Learned estimates of DFT results for known or invented materials (not calculations):

V4S9Br4 (P4/nmm, tetragonal); ML-r2SCAN+rVV10; shear modulus 9.6 GPa
amorphous As30Sn19S51; ML-r2SCAN with HSE06's shift (remark: a learned potential made the glass; this method failed a lab check); estimated Tauc gap 1.32 eV
ZnNbGa2 (P4/mmm, tetragonal); ML-r2SCAN; bulk modulus 135 GPa
amorphous Co71B20Fe9; ML-r2SCAN (remark: a learned potential made the glass); formation energy 0.02 eV/atom
1L Bi2Te3/IrO2(110) interface; ML-r2SCAN+rVV10 with HSE06 band edges (remark: this method failed a lab check); electron barrier -0.32 eV
crystalline TiYC2 on top of a-Al2O3; ML-r2SCAN (remark: a learned potential made the glass; this method failed a lab check); effective work function 3.55 eV
amorphous SiO2/HfO2 stack with an oxide layer whose cations are 75% lanthanum and 25% titanium; ML-r2SCAN (remark: a learned potential made the glass; this method failed a lab check; the HfO2 is largely crystalline); threshold shift -0.496 V
AuCrO4 (P-1, triclinic), absolute temperature 300 K; ML-r2SCAN+U; isotopically pure lattice thermal conductivity 3.00 W/(m K)
Cs8CdHg4Au (Pmmm, orthorhombic); ML-r2SCAN; shear modulus 4.21 GPa
amorphous SiO2/HfO2 stack with an oxide layer whose cations are 75% strontium and 25% sodium; ML-r2SCAN (remark: a learned potential made the glass; this method failed a lab check; the HfO2 is largely crystalline); threshold shift -1.323 V
(013)-oriented MgFeIr surface (Imma, orthorhombic); ML-r2SCAN; surface energy 1.87 J/m²
cubic NaH(100)/cubic K2Pt(111) interface; ML-r2SCAN+rVV10 with HSE06 band edges; valence offset (film less substrate) -1.30 eV
GaAs0.3125Sb0.6875/In0.75Al0.25As0.5P0.5 on In0.625Al0.375As(001); ML-HSE06+SOC (remark: this method failed a lab check); electron barrier from the first layer into the second -0.14 eV
a-Mo59Ni34P7; ML-r2SCAN (remark: a learned potential made the glass); formation energy 0.08 eV/atom
I4/mmm OsAl2(001) on Cmcm Ta3N5(001); ML-r2SCAN+rVV10 with HSE06 band edges; valence offset (film less substrate) 1.64 eV
1L GaSe/Ir(111) interface; ML-r2SCAN+rVV10 with HSE06 band edges (remark: this method failed a lab check); electron barrier 1.01 eV